Estimates, from a fitted model

compound | ML-estimated band gap [eV]
Li0.25K0.75InS2 = 3.0
LuV2BiO8 = 2.6
B14CaLi [Imma] = 1.4
BP0.85Sb0.15 = 1.9
Ba2Ti4O9F2 = 3.2
Ba0.999Ca0.001ClI = 5.9
CdNa2Se6Si2 = 2.7
KO2Yb = 4.5
Br4GaLi = 4.9
Ag2Se4SiSr = 1.6
As4Cd3Mn6Sb6Sn3 = 0.31
GaO9Tb3W = 3.7
ISeTb = 2.8
Ag2In2Se6Sn [Cc, monoclinic] = 1.3
S3V = 0.9
As3H2O9Rb = 4.8